Estimated by a model fitted to DFT

- hexagonal Nb$_{2}$AlC (0001)/rhombohedral SrCN$_{2}$ (11$\bar{2}$0): surrogate r2SCAN+rVV10 (remark: this method failed a lab check: work of separation) work of separation 1.3 J/m²
- cubic Pd$_{3}$Sn (111)/trigonal Sc$_{2}$C (0001): surrogate r2SCAN+rVV10 work of separation 3.5 J/m²
- Fm-3m CdF2(110) on Cmcm CaPtO3(110): surrogate r2SCAN+rVV10 work of separation 1.6 J/m²
- P4/mmm MnAl(001) on R-3m TlBiS2(10-14): surrogate r2SCAN+rVV10 (remark: this method failed a lab check: work of separation) work of separation 2.1 J/m²
- hexagonal GaN (10$\bar{1}$0)/orthorhombic AlInN$_{2}$ (110) [wurtzite (10-10)]: surrogate r2SCAN+rVV10 work of separation 3.7 J/m²
- Ni (111) on YTaO$_{4}$ ($\bar{1}$11): surrogate r2SCAN+rVV10 (remark: this method failed a lab check: a work of adhesion's change between two substrates) work of separation 1.3 J/m²
- hexagonal MoSe$_{2}$ (0001)/cubic AlSb (110): surrogate r2SCAN+rVV10 work of separation 0.2 J/m²
- cubic NiAl (110)/rhombohedral NiBr$_{2}$ (0001): surrogate r2SCAN+rVV10 (remark: this method failed a lab check: work of separation) work of separation 0.3 J/m²
- orthorhombic ZrGe$_{2}$ (010)/rhombohedral RbPrSe$_{2}$ (0001): surrogate r2SCAN+rVV10 (remark: this method failed a lab check: work of separation) work of separation 0.4 J/m²
- cubic ThN (100)/hexagonal MgTe (10$\bar{1}$0): surrogate r2SCAN+rVV10 (remark: this method failed a lab check: work of separation) work of separation 0.9 J/m²
- tetragonal Nb$_{4}$O$_{5}$ (100)/cubic AlP (110): surrogate r2SCAN+rVV10 (remark: this method failed a lab check: work of separation) work of separation 2.4 J/m²
- orthorhombic Ag$_{2}$SeO$_{4}$ (001)/orthorhombic RuP$_{2}$ (001): surrogate r2SCAN+rVV10 work of separation 1.9 J/m²
- cubic PdSb$_{2}$ (110)/cubic BN (110): surrogate r2SCAN+rVV10 (remark: this method failed a lab check: work of separation) work of separation 0.8 J/m²
- tetragonal SrS$_{2}$ (001)/SiC (100) (F$\bar{4}$3m): surrogate r2SCAN+rVV10 work of separation 3.9 J/m²
- Ccce AuSn4(010) on R-3m LiRhO2(10-14): surrogate r2SCAN+rVV10 (remark: this method failed a lab check: work of separation) work of separation 1.4 J/m²
- Pnma Fe3C(110) on Cmcm HfTe5(010): surrogate r2SCAN+rVV10 work of separation 1.1 J/m²
- orthorhombic CuTe (001)/cubic Cu (111): surrogate r2SCAN+rVV10 work of separation 1.1 J/m²
- cubic TbHg (100)/orthorhombic Sn$_{2}$S$_{3}$ (001): surrogate r2SCAN+rVV10 (remark: this method failed a lab check: work of separation) work of separation 4 J/m²
- cubic Al (111)/cubic Si (100): surrogate r2SCAN+rVV10 (remark: this method failed a lab check: work of separation) work of separation 1.8 J/m²
- tetragonal YSi$_{2}$ (001)/cubic CaF$_{2}$ (111): surrogate r2SCAN+rVV10 (remark: this method failed a lab check: work of separation) work of separation 0.4 J/m²
- orthorhombic YAlO$_{3}$ (110)/cubic ZnS (110): surrogate r2SCAN+rVV10 work of separation 0.8 J/m²
- Pm-3m ThTe(100) on Pm-3m CuAu3(100): surrogate r2SCAN+rVV10 work of separation 3.8 J/m²
- tetragonal Hf$_{3}$Te$_{2}$ (001)/orthorhombic SrHfO$_{3}$ (010): surrogate r2SCAN+rVV10 (remark: this method failed a lab check: work of separation) work of separation 0.5 J/m²
- orthorhombic ScGe (001)/orthorhombic Mo$_{2}$C (010): surrogate r2SCAN+rVV10 work of separation 3.3 J/m²
- orthorhombic ScSi (010)/cubic SrS (100): surrogate r2SCAN+rVV10 (remark: this method failed a lab check: work of separation) work of separation 0.6 J/m²
- P63/m Nb3S4(10-10) on P-1 Ca2V2O7(100): surrogate r2SCAN+rVV10 (remark: this method failed a lab check: work of separation) work of separation 1.4 J/m²
- P63/mmc La(0001) on P-3m1 Sc2C(0001): surrogate r2SCAN+rVV10 work of separation 2 J/m²
- orthorhombic Ir$_{2}$Si (010)/cubic RuAl (110): surrogate r2SCAN+rVV10 work of separation 5.1 J/m²
- Im-3m Mo(110) on Pm-3m TmAu(100): surrogate r2SCAN+rVV10 work of separation 3.4 J/m²
- orthorhombic PtGe (001)/hexagonal Sr (0001): surrogate r2SCAN+rVV10 work of separation 2.2 J/m²
- P63/mmc Na3P(10-10) on R-3c Fe2O3(0001): surrogate r2SCAN+rVV10 work of separation 2.3 J/m²
- orthorhombic Rb$_{2}$S$_{3}$ (010)/orthorhombic La$_{3}$TaO$_{7}$ (100): surrogate r2SCAN+rVV10 work of separation 1.1 J/m²